Crystal & Space group & Theory & Result \\
\hline
MnOsB$_2$ & #187 & ML-r²SCAN & estimated energy band gap 0.00 eV \\
BaAg$_2$SiTe$_2$Se$_2$ & #5 & ML-r²SCAN & bulk elastic modulus 32.7 GPa \\